Calculated results with some random noise added

formula & space group & system & functional & remark & result \\
\hline
β-Ga2O3 & - & S_O substitution beside iron replacing a gallium atom & approximate HSE06 & Fe_Ga–S_O(+4) may not be converged; S_O(+4) may not be converged; the host may rearrange around S_O(+4) & fixed-charge binding energy for Fe_Ga(0) + S_O(+4) → Fe_Ga–S_O(+4) -0.22 eV \\
monoclinic HfO2 & - & nearest-neighbor pair of an oxygen interstitial and a sulfur atom occupying an oxygen site & approximate HSE06 & S_O–O_i(+6) has rearranged away from the named sites; S_O–O_i(+6) may not be converged; S_O(+8) may not be converged & pair binding energy for a Fermi level at the host's own trapped hole's level 1.24 eV \\
θ-Al2O3 & - & nearest-neighbour pair of the O vacancy and F on the O sublattice & approximate HSE06 & - & binding energy (attraction positive) for F_O(+1) + v_O(+2) → F_O–v_O(+3) -0.38 eV \\
quartz (SiO2) & P3221 & nearest-neighbor pair of Sn at a Si site and substitutional B on the Si sublattice & approximate HSE06 & the host may rearrange around B_Si–Sn_Si(-3); B_Si–Sn_Si(-3) may not be converged & binding energy of the complex formed via B_Si(-1) + Sn_Si(-1) + e⁻ → B_Si–Sn_Si(-3) 0.64 eV \\
HfZrO4 & Pc & La on Hf's site next to W on Hf's site, an ordered alloy & approximate HSE06 & some electrons of La_Hf–W_Hf(-4) may be the host's own; some electrons of W_Hf(-3) may be the host's own & binding energy (attraction positive) for La_Hf(-1) + W_Hf(-3) → La_Hf–W_Hf(-4) 0.11 eV \\
quartz-type GeO2 & - & complex of a vacant O site and N substituting for O at nearest-neighbour separation & approximate HSE06 & N_O–v_O(+2) has rearranged away from the named sites; a lower state of N_O–v_O(+2) may be missing & binding energy of the pair in charge state +2 0.57 eV \\
hexagonal GaN & - & complex of substitutional Mn on the Ga site and Al substituting for Ga at nearest-neighbour separation & approximate HSE06 & - & pair binding energy at total charge -1 -0.03 eV \\
4H-SiC & - & Ti occupying one Si site immediately neighbouring Mg substituting for Si & approximate HSE06 & - & binding energy of the -1 complex 0.13 eV \\